Surrogate-model predictions

[ML-predicted HSE06] monoclinic HfO2 [P2_1/c], Ti-Cu pair (Ti_{Hf}–Cu_{i}): association energy for neutral defects (energy cost of separating the pair) = 2.06 eV